Estimated by a model fitted to DFT

Formula; Space group; System; Method; Result
orthorhombic Si2N2O; -; Zn atom at an interstitial site carrying total charge +1; ML-predicted HSE06; migration enthalpy 0.41 eV
SiC; F-43m; In_int in charge state +1, 3C; estimated r2SCAN; rate-limiting migration barrier 2.24 eV
In2O3; Ia-3; -1 state of P(i), bixbyite; estimated r2SCAN; hopping barrier for long-range diffusion 1.69 eV
Al2O3; C2/m; Y(i) in charge state +1, θ-phase; ML-predicted r2SCAN; migration barrier 0.93 eV
ZrSiO4; -; interstitial Bi atoms in charge state +5, zircon-type; ML-estimated r2SCAN; migration enthalpy 1.78 eV
HfO2; P21/c; Ni interstitial, q = +3, monoclinic; ML-predicted HSE06; energy barrier for diffusion (excluding formation) 3.61 eV
GaP; F-43m; interstitial Be atom in the +2 charge state, zinc-blende; ML-predicted r2SCAN; energy barrier for diffusion (excluding formation) 0.83 eV
zinc-blende ZnS; -; W on interstitial sites, q = +1; ML-predicted r2SCAN; long-range migration barrier 1.04 eV
ZrO2; -; As_int [+5], tetragonal; surrogate r2SCAN; migration energy 2.82 eV
fluorite CaF2; -; substitutional Ni on the Ca sublattice diffusing with a Ca vacancy in charge state -2; surrogate r2SCAN; rate-limiting migration barrier 1.84 eV
GaSb; F-43m; Ga-site La with an adjacent Ga vacancy in charge state +3, zinc-blende; ML-predicted HSE06; migration energy 2.16 eV
InP; -; -2 state of vacancy-mediated C_In (V_In partner), zinc-blende; surrogate r2SCAN; kinetic barrier to long-range diffusion 3.1 eV
AlN; -; Cr interstitial [+1], wurtzite; ML-estimated HSE06; migration enthalpy 2.14 eV
ZnSe; -; +1 state of the interstitial Br atom, zinc-blende; ML-predicted r2SCAN; kinetic barrier to long-range diffusion 0.63 eV
Si3N4; P63/m; Zr_int with charge 0, β-phase; ML-predicted r2SCAN; energy barrier for diffusion (excluding formation) 0.68 eV
C; -; interstitial W, q = +2, diamond-cubic; ML-predicted HSE06; migration barrier 3.63 eV
NiSi2; Fm-3m; calcium hopping via vacancies, fluorite-type, on Si's site, paired with a vacancy of Si; ML-predicted r2SCAN; activation energy for migration 2.09 eV
YOF; -; interstitial Zr in the +1 charge state, rhombohedral; surrogate HSE06; migration energy 2.09 eV
TiO2; -; Zn_Ti-V_Ti pair, q = -6, anatase; ML-predicted r2SCAN; migration enthalpy 2.06 eV
zinc-blende ZnTe; -; Hf_Zn-V_Zn pair with charge -2; estimated r2SCAN; rate-limiting migration barrier 1.59 eV